Machine-learning estimates, not calculations

ML-estimated r²SCAN+rVV10 gives Pmn21 Cu3PSe4(010) on Fm-3m Cs2ZrCl6(111) a work of separation of 0.2 J/m². ML-estimated r²SCAN+rVV10 predicts that cubic Fe₃Al(111)/tetragonal PtS(100) (remark: this method failed a lab check: work of separation) has a work of separation of 3.1 J/m². ML-estimated r²SCAN+rVV10 gives Ca(111) on a CaWO₄(112) substrate (remark: this method failed a lab check: a work of adhesion's change between two substrates) a work of separation of 1.2 J/m². ML-estimated r²SCAN+rVV10 predicts that monoclinic TaS₃(10-2)/tetragonal NbTe₄(100) has a work of separation of 0.2 J/m². ML-estimated r²SCAN+rVV10 predicts that cubic CoAl(110)/orthorhombic DyCl₃(001) (remark: this method failed a lab check: work of separation) has a work of separation of 0.6 J/m². ML-estimated r²SCAN+rVV10 gives hexagonal MoN(10-10)/orthorhombic PbBi₂S₄(001) (remark: this method failed a lab check: work of separation) a work of separation of 1.5 J/m². ML-estimated r²SCAN+rVV10 gives tetragonal ZrH₂(101)/orthorhombic AlGaN₂(100) [wurtzite (11-20)] (remark: this method failed a lab check: work of separation) a work of separation of 1.7 J/m². ML-estimated r²SCAN+rVV10 gives hexagonal TaS₂(0001)/cubic HfC(100) a work of separation of 1 J/m². ML-estimated r²SCAN+rVV10 gives cubic Cu₃Au(110)/rhombohedral RbLuO₂(10-14) (remark: this method failed a lab check: work of separation) a work of separation of 1.1 J/m². ML-estimated r²SCAN+rVV10 predicts that Re(0001) on a NiGe(210) substrate (remark: this method has passed no lab check, and failed one on pairs that react) has a work of separation of 3.2 J/m². ML-estimated r²SCAN+rVV10 gives P213 PdGa(100) on I4/mmm TiH2(112) a work of separation of 2 J/m². ML-estimated r²SCAN+rVV10 gives monoclinic NbAs₂(20-1)/monoclinic MgMoO₄(110) (remark: this method failed a lab check: work of separation) a work of separation of 0.4 J/m². ML-estimated r²SCAN+rVV10 gives CuAu(101) on a BaWO₄(001) substrate (remark: this method failed a lab check: a work of adhesion's change between two substrates) a work of separation of 0.6 J/m². ML-estimated r²SCAN+rVV10 gives tetragonal AgAlSe₂(101)/cubic AlSb(100) a work of separation of 1 J/m². ML-estimated r²SCAN+rVV10 predicts that cubic MgAu(111)/hexagonal Ni₃N(0001) has a work of separation of 3 J/m². ML-estimated r²SCAN+rVV10 gives hexagonal MgB₂(10-10)/monoclinic Ir₄Si₅(10-1) a work of separation of 3.3 J/m². ML-estimated r²SCAN+rVV10 predicts that orthorhombic Ru₂Si(001)/tetragonal CuGaS₂(101) (remark: this method failed a lab check: work of separation) has a work of separation of 1.9 J/m². ML-estimated r²SCAN+rVV10 gives tetragonal V₈N(100)/rhombohedral Bi₄Se₃(0001) a work of separation of 3.1 J/m². ML-estimated r²SCAN+rVV10 gives hexagonal CoSn(10-10)/cubic Na(110) a work of separation of 1.3 J/m². ML-estimated r²SCAN+rVV10 gives P63/mmc Os(10-11) on Pm-3m LiTl(110) a work of separation of 3 J/m². ML-estimated r²SCAN+rVV10 predicts that cubic TiRu(110)/cubic SrZrO₃(100) (remark: this method failed a lab check: work of separation) has a work of separation of 2.3 J/m². ML-estimated r²SCAN+rVV10 gives TiN(001) on TaN-ended Ta2N(10−11) (ε-Fe2N structure) (remark: this method has passed no lab check, and failed one on pairs that react) a work of separation of 1.8 J/m². ML-estimated r²SCAN+rVV10 predicts that rhombohedral As(0001)/orthorhombic SrH₂(001) (remark: this method failed a lab check: work of separation) has a work of separation of 0.5 J/m². ML-estimated r²SCAN+rVV10 predicts that hexagonal VP(10-10)/trigonal CaMg₂Sb₂(10-11) (remark: this method failed a lab check: work of separation) has a work of separation of 0.7 J/m². ML-estimated r²SCAN+rVV10 gives orthorhombic ZrSi₂(010)/tetragonal Zr₃Si(100) a work of separation of 3.5 J/m². ML-estimated r²SCAN+rVV10 gives orthorhombic HfGe₂(010)/monoclinic Nb₂Se(100) a work of separation of 2.1 J/m². ML-estimated r²SCAN+rVV10 gives P42/mnm TaO2(110) on I-42m Cu2ZnSiTe4(110) (remark: this method failed a lab check: work of separation) a work of separation of 0.9 J/m². ML-estimated r²SCAN+rVV10 predicts that cubic RuTe₂(110)/cubic Na₂Te(110) has a work of separation of 0.5 J/m². ML-estimated r²SCAN+rVV10 gives hexagonal ZrTe(10-11)/orthorhombic Ca₂Al₂O₅(010) (remark: this method failed a lab check: work of separation) a work of separation of 1.6 J/m². ML-estimated r²SCAN+rVV10 predicts that cubic Mo(100)/tetragonal Pt₃Ge(211) has a work of separation of 4.7 J/m². ML-estimated r²SCAN+rVV10 predicts that cubic PaIr₃(100)/tetragonal V₃B₂(100) has a work of separation of 6.9 J/m². ML-estimated r²SCAN+rVV10 predicts that orthorhombic Al₄CO₄(010)/cubic MgO(100) has a work of separation of 0.7 J/m².